Estimates for ideal, clean interfaces

## film of Mo₂N(001) on ScAl₃(100)
estimated r2SCAN+rVV10 results
work of separation: 3.77 J/m2

## P63/mcm Zr5Ge3(10-10) on Fm-3m Rh2P(100)
estimated r2SCAN+rVV10 results
work of separation: 4.97 J/m2

## Ga(010) on top of Sr₂TiO₄(001) (K2NiF4 type)
estimated r2SCAN+rVV10 results
remark: this method failed a lab check: a work of adhesion's change between two substrates
work of separation: 0.82 J/m2

## Ca(111) on top of RhSi(001) (FeSi type)
estimated r2SCAN+rVV10 results
remark: this method has passed no lab check, and failed one on pairs that react
work of separation: 2.57 J/m2

## Fm-3m Pd(100) on I4/mmm Gd2BiO2(101)
estimated r2SCAN+rVV10 results
work of separation: 2.44 J/m2

## film of SrMg(110) on Li₂Te(110)
estimated r2SCAN+rVV10 results
remark: this method failed a lab check: work of separation
work of separation: 0.61 J/m2

## film of Ta₃B₂(100) on CeO₂(110)
estimated r2SCAN+rVV10 results
remark: this method failed a lab check: work of separation
work of separation: 2.71 J/m2

## film of LiGa(110) on TiN(100)
estimated r2SCAN+rVV10 results
work of separation: 1.11 J/m2